Learned estimates of DFT results for materials that may not exist

Q: What does ML-PBEsol+SOC give for Al<sub>4</sub>Ir<sub>3</sub>Rh (I4/mmm)?
A: The electron-phonon resistivity at 300 K is 6 μΩ-cm.

Q: What does ML-GGA-PBEsol give for Ti<sub>2</sub>SiC MAX phase?
A: The electron-phonon resistivity at 300 K is 14 μΩ-cm.

Q: What does ML-r²SCAN give for KTi4In3Te8 (P4/m)?
A: The electron-phonon resistivity at 300 K is 176 μΩ-cm.

Q: What does ML-r²SCAN give for Ni<sub>2</sub>CaSiAs (I4mm)?
A: The electron-phonon resistivity at 300 K is 22 μΩ-cm.

Q: What does ML-r²SCAN give for SrAg3Sn (Cm)?
A: The electron-phonon resistivity at 300 K is 35 μΩ-cm.

Q: What does ML-r²SCAN give for PbPd<sub>2</sub>Ho<sub>2</sub> (P4/mbm)?
A: The electron-phonon resistivity at 300 K is 27 μΩ-cm.

Q: What does ML-r²SCAN give for Cs3Li9P2Pt16 (C2/c)?
A: The electron-phonon resistivity at 300 K is 48 μΩ-cm.

Q: What does ML-r²SCAN give for Ag<sub>3</sub>Co<sub>4</sub>Zn<sub>3</sub>Sr<sub>4</sub>Te<sub>2</sub> (Cmmm)?
A: The electron-phonon resistivity at 300 K is 50 μΩ-cm.

Q: What does ML-r²SCAN give for V<sub>4</sub>Ti<sub>2</sub>C<sub>5</sub> (P3<sub>1</sub>12)?
A: The electron-phonon resistivity at 300 K is 35 μΩ-cm.

Q: What does ML-r²SCAN give for Pt<sub>2</sub>Y (P6/mmm)?
A: The electron-phonon resistivity at 300 K is 22 μΩ-cm.

Q: What does ML-GGA-PBEsol give for Zr<sub>3</sub>HfC<sub>2</sub> (Imm2)?
A: The electron-phonon resistivity at 300 K is 29 μΩ-cm.

Q: What does ML-GGA-PBEsol give for InPd<sub>3</sub> (Pm-3m)?
A: The electron-phonon resistivity at 300 K is 11 μΩ-cm.

Q: What does ML-r²SCAN give for Al<sub>12</sub>Re (Im-3)?
A: The electron-phonon resistivity at 300 K is 25 μΩ-cm.

Task: estimate the ML-r²SCAN result for Au<sub>9</sub>Sr<sub>5</sub> (R-3m).
Answer: electron-phonon resistivity at 300 K 26 μΩ-cm

Q: What does ML-r²SCAN give for Ca3Zn2Al7 (R-3m)?
A: The electron-phonon resistivity at 300 K is 15 μΩ-cm.

Q: What does ML-GGA-PBEsol give for AuPd<sub>2</sub>Ca<sub>8</sub> (Cm)?
A: The electron-phonon resistivity at 300 K is 33 μΩ-cm.

Q: What does ML-r²SCAN give for In<sub>4</sub>Pd<sub>5</sub>Sc (P4/mmm)?
A: The electron-phonon resistivity at 300 K is 16 μΩ-cm.

Q: What does ML-r²SCAN give for ScSi2 (Cmcm)?
A: The electron-phonon resistivity at 300 K is 16 μΩ-cm.

Q: What does ML-GGA-PBEsol give for InAu<sub>2</sub>U (Fm-3m)?
A: The electron-phonon resistivity at 300 K is 64 μΩ-cm.

Q: What does ML-GGA-PBEsol give for AuBa<sub>2</sub>GeSi<sub>2</sub> (Fmmm)?
A: The electron-phonon resistivity at 300 K is 95 μΩ-cm.

Task: estimate the ML-r²SCAN result for Sn<sub>4</sub>Rh<sub>5</sub>Pr<sub>2</sub> (Fmmm).
Answer: electron-phonon resistivity at 300 K 51 μΩ-cm

Q: What does ML-r²SCAN give for HfPr<sub>3</sub>Sb<sub>5</sub> (P6<sub>3</sub>/mcm)?
A: The electron-phonon resistivity at 300 K is 42 μΩ-cm.

Task: estimate the ML-r²SCAN result for TiHf<sub>2</sub>O<sub>2</sub> (C2/m).
Answer: electron-phonon resistivity at 300 K 51 μΩ-cm

Q: What does ML-GGA-PBEsol give for ZnPtNb<sub>2</sub> (Pmmm)?
A: The electron-phonon resistivity at 300 K is 14 μΩ-cm.